Learned estimates of DFT results for known or invented materials:

In8CPtAl10O30 [P1, #1] was studied in ML-DFT-r2SCAN, where its G-modulus equals 87 GPa.